ML-r2SCAN+rVV10 gives a-Y0.67Hf0.25Sr0.08O1.585 (remark: a learned potential made the glass) a density of 6.15 g/cm³.
ML-r²SCAN predicts that monoclinic barium iron silicide BaFe3Si2 (space group Cm) has a shear modulus of 40.0 GPa.
ML-r²SCAN predicts that a neutral V_N center in orthorhombic europium cobalt nitride EuCoN (space group Pnma) (N-rich) has a formation energy of 2.76 eV.
ML-r²SCAN predicts that rhombohedral CaC6 has a resistivity at 300 K of 16.7 μΩ cm.
ML-r2SCAN+D3 predicts that a-As14Ge17Se26Te43 (remark: a learned potential made the glass) has a formation energy of 0.01 eV/atom.
ML-r2SCAN+rVV10 with HSE06 band edges gives fcc Pt (111)/orthorhombic InVO4 (001), coincidence cell 2 (remark: this method failed a lab check) an electron barrier of 2.00 eV.
ML-r²SCAN predicts that Si (001) covered by TiFe2Ga has an interface energy of 0.83 J/m².
ML-HSE gives the (10-1) surface of Tl4Nb2S11 (space group P-1) (from the bulk band edges) an ionization potential of 5.21 eV.
ML-r²SCAN predicts that a-SiAlOxNy (Si:Al = 51:49, O:N = 51:49) (remark: a learned potential made the glass) has a static dielectric constant of 8.2.
ML-r2SCAN+U predicts that NiCrO2 (space group P21/m) has a shear modulus of 72 GPa.
ML-r2SCAN+rVV10 predicts that AlB2-type YSi2 (11-20)/antifluorite Li2O (111) (remark: this method failed a lab check) has a work of separation of 0.57 J/m².
ML-HSE gives monoclinic MgSc2Si2O8 (space group P21/c) an estimated band gap of 6.49 eV.